Estimates for ideal, clean interfaces

1. tetragonal TiAl(101)/TaN(10-10) (P-62m) interface: ML-predicted r²SCAN+rVV10 ideal work of separation 4 J m-2
2. monoclinic Pd5B2(201)/hexagonal C(0001) interface: ML-predicted r²SCAN+rVV10 ideal work of separation 0.7 J m-2
3. rhombohedral KSmS2(10-11)/hexagonal PbI2(0001) [4H polytype] interface: ML-predicted r²SCAN+rVV10 ideal work of separation 0.2 J m-2
4. R-3c Fe2O3(10-11) on P63mc ZnO(10-10): ML-predicted r²SCAN+rVV10 ideal work of separation 1.4 J m-2
5. tetragonal Zr2Ni(110)/trigonal La2O3(0001) interface: ML-predicted r²SCAN+rVV10 (remark: this method failed a lab check: work of separation) ideal work of separation 1.9 J m-2
6. hexagonal Dy(10-10)/tetragonal TaO2(110) interface: ML-predicted r²SCAN+rVV10 ideal work of separation 3.2 J m-2
7. cubic BN(110)/monoclinic InTaO4(110) interface: ML-predicted r²SCAN+rVV10 ideal work of separation 1.9 J m-2
8. tetragonal IrO2(100)/rhombohedral LaCuO3(11-20) interface: ML-predicted r²SCAN+rVV10 ideal work of separation 3.3 J m-2
9. cubic ScPt3(100)/hexagonal Hf(0001) interface: ML-predicted r²SCAN+rVV10 ideal work of separation 6 J m-2
10. I4/m Ta4N5(001) on Fd-3m Gd2Ti2O7(100): ML-predicted r²SCAN+rVV10 (remark: this method failed a lab check: work of separation) ideal work of separation 2 J m-2
11. P63/mmc Co(10-10) on P21/m Ir4Si5(001): ML-predicted r²SCAN+rVV10 ideal work of separation 4 J m-2
12. tetragonal BaHBr(001)/trigonal CaMg2As2(0001) interface: ML-predicted r²SCAN+rVV10 ideal work of separation 0.2 J m-2
13. film of Ce(001) on sinoite-structured Si2N2O(010): ML-predicted r²SCAN+rVV10 (remark: this method failed its lab check) ideal work of separation 2.7 J m-2
14. P6/mmm BaAg5(0001) on Pm-3m SrTl(110): ML-predicted r²SCAN+rVV10 ideal work of separation 1.6 J m-2
15. orthorhombic MgSiN2(010)/tetragonal AlInP2(100) [zincblende (110)] interface: ML-predicted r²SCAN+rVV10 ideal work of separation 1.1 J m-2
16. P63/mmc Dy(0001) on I-4 Ni3P(110): ML-predicted r²SCAN+rVV10 ideal work of separation 3.5 J m-2
17. tetragonal HfSiO4(100)/trigonal Mg3Nb6O11(01-12) interface: ML-predicted r²SCAN+rVV10 ideal work of separation 1.5 J m-2
18. hexagonal WSe2(0001)/rhombohedral RbErS2(0001) interface: ML-predicted r²SCAN+rVV10 ideal work of separation 0.2 J m-2
19. tetragonal YSi2(001)/tetragonal TiAl(001) interface: ML-predicted r²SCAN+rVV10 ideal work of separation 5 J m-2
20. rhombohedral AlF3(01-12)/orthorhombic SrSi6N8(100) interface: ML-predicted r²SCAN+rVV10 ideal work of separation 1.8 J m-2
21. orthorhombic La2TiO5(100)/cubic CdTe(110) interface: ML-predicted r²SCAN+rVV10 ideal work of separation 0.6 J m-2
22. P63/mmc Co(10-11) on I4/m Ti5Te4(110): ML-predicted r²SCAN+rVV10 ideal work of separation 2.1 J m-2
23. cubic TbMg(110)/tetragonal La2Pd2O5(110) interface: ML-predicted r²SCAN+rVV10 (remark: this method failed a lab check: work of separation) ideal work of separation 3.2 J m-2
24. cubic CaSe(100)/cubic BeTe(110) interface: ML-predicted r²SCAN+rVV10 ideal work of separation 0.2 J m-2
25. orthorhombic Pd7Se4(100)/rhombohedral La4Ti3O12(10-14) interface: ML-predicted r²SCAN+rVV10 (remark: this method failed a lab check: work of separation) ideal work of separation 1.1 J m-2
26. P63/mmc RhTe(10-11) on Cmcm BaZnOS(001): ML-predicted r²SCAN+rVV10 (remark: this method failed a lab check: work of separation) ideal work of separation 0.9 J m-2
27. rhombohedral PdCoO2(0001)/cubic GeTe(110) interface: ML-predicted r²SCAN+rVV10 (remark: this method failed a lab check: work of separation) ideal work of separation 3 J m-2
28. film of Ag(001) on matlockite-structured LaOCl(001): ML-predicted r²SCAN+rVV10 (remark: this method failed a lab check: a work of adhesion's change between two substrates) ideal work of separation 0.5 J m-2
29. hexagonal VP(10-10)/orthorhombic BaH2(100) interface: ML-predicted r²SCAN+rVV10 (remark: this method failed a lab check: work of separation) ideal work of separation 1.3 J m-2
30. hexagonal Ti2AlC(0001)/cubic RuAl(100) interface: ML-predicted r²SCAN+rVV10 ideal work of separation 5.8 J m-2
31. orthorhombic ScAlO3(110)/SiO2(101) (I-42d) interface: ML-predicted r²SCAN+rVV10 ideal work of separation 3.4 J m-2
32. cubic Th(100)/tetragonal ZnSnSb2(110) interface: ML-predicted r²SCAN+rVV10 (remark: this method failed a lab check: work of separation) ideal work of separation 1.9 J m-2